Estimates, from a fitted model

# ML-estimated band gap energy [electron volts]; ML-estimated enthalpy of formation [eV/atom]
BaMo6Se8 = 0.63 -0.8
Cs4BiPI12 = 1.8 -0.9
NbN0.97C0.03O = 2.1 -1.9
Y0.8Yb0.2Bi2ClO4 = 2.3 -2.2
V2CoAgO7 = 1.7 -1.9
In0.39Sn0.61S = 1.2 -0.57
ZnAg2Ge2P6Se15 = 1.8 -0.21
Cs0.96Rb0.04SnCl2Br = 2.3 -1.5
Co0.9Ni0.1O2 = 0.9 -1.0
KCdBr3 = 4.1 -1.5
Mg4Bi6Se13 = 0.63 -0.66
Al0.7Ga0.3P = 2.4 -0.71
NaSn2CuS4 = 1.3 -0.64
KHgIO4 = 3.4 -0.9
NdAlS3 = 2.7 -1.9
NdCoS3 = 0.70 -1.4
EuGa2O0.4Te3.6 = 1.2 -1.0
Cu2ZnSn0.8Si0.2S4 = 1.7 -0.61
CdGa1.98Al0.02Se4 = 2.4 -0.75
Cd0.12Hg0.88Te = 0.14 -0.20
Sr2Ca0.92Mg0.08MoO6 = 2.7 -2.9
YAg(WO4)2 = 3.5 -2.4
K3Cr2As3Se12 = 1.1 -0.58
Ba2MoO5 = 3.5 -2.8